compound, space group, functional, incompressibility K [GPa]
tetragonal Gd2Co2SiGe, "I4/mmm, no. 139", ML-r2SCAN, 91
tetragonal Ca2Ni3AgGa4, "P-4m2, no. 115", ML-r2SCAN, 89
trigonal Ta2W3Ti4, "P-3m1, no. 164", ML-r2SCAN, 189
triclinic Na2Cd3Ge2S8, "P-1, no. 2", ML-r2SCAN+rVV10, 29